These calculated values have been blurred a little, so none is exact

Q: What does approximate HSE06 give for a nearest-neighbor pair of a Si vacancy and a P_C substitution in 4H-SiC (P63mc) (remark: P_C–v_Si can rearrange into a lower defect)?
A: The transition level below conduction band (-2/-3) is 0.1 eV.

Q: What does approximate HSE06 give for Pt_i [0] in Si3N4 (P63/m) (β-phase)?
A: The migration barrier (along [0 0 1]) is 0.27 eV.

Task: estimate the approximate HSE06 result for one In atom in place of a host Hf atom directly beside C substituting for O in monoclinic HfO2 (remark: the host may rearrange around C_O–In_Hf(+5); the host may rearrange around C_O(+6); C_O(+6) may not be converged; the host may rearrange around In_Hf(+1)).
Answer: binding energy at E_F = the host's own trapped hole's level 1.44 eV

Q: What does approximate HSE06 give for Ge_i^+2 in crystalline InGaZnO4, with Ga and Zn ordered in rows?
A: The activation energy for migration (along [0 1 0]) is 1.46 eV.

Task: estimate the approximate r2SCAN result for vacancy-mediated Cr_Al (V_Al partner) in Al (Fm-3m) (fcc) (remark: The lowest form has the vacancy as far from the guest as the definition allows, so they may repel, and be kept together only by the definition).
Answer: hopping barrier for long-range diffusion (in all three dimensions) 1.49 eV

Q: What does approximate HSE06 give for an interstitial H atom as a nearest neighbour of S at a site normally held by C in cubic diamond (C)?
A: The E_B (neutral) is 2.59 eV.

Task: estimate the approximate HSE06 result for Te on the As site next to the Al vacancy in zinc-blende AlAs.
Answer: 0/-1 charge-state transition energy above the VBM 0.76 eV

Q: What does approximate HSE06 give for O on N's site next to a vacancy of Ga in wurtzite GaN (P63mc)?
A: The charge-conserving binding energy for O_N(+1) + v_Ga(-3) → O_N–v_Ga(-2) is 2.48 eV.

Task: estimate the approximate HSE06 result for the first-neighbour pair formed by Mg occupying one B site and a vacant N site in zinc-blende BN (remark: v_N can rearrange into a lower defect).
Answer: fixed-charge binding energy (q = +1) 3.94 eV

Task: estimate the approximate HSE06 result for interstitial O next to interstitial O in bixbyite In2O3 (Ia-3).
Answer: energy lowering upon pairing, O_i(-2) + O_i(0) → O_i–O_i(-2) 0.29 eV

Task: estimate the approximate HSE06 result for one Zr atom in place of a host Al atom in the first coordination shell of a single Si atom replacing Al in α-Al2O3.
Answer: ε(0/-2) above the valence band maximum 7.4 eV

Q: What does approximate HSE06 give for substitutional N on the O sublattice next to Ta on the Hf site in HfZrO4 (Pc) (an ordered alloy) (remark: some electrons of N_O–Ta_Hf(-4) may be the host's own; some electrons of Ta_Hf(-3) may be the host's own)?
A: The complex binding energy, N_O(-1) + Ta_Hf(-3) → N_O–Ta_Hf(-4) is -0.39 eV.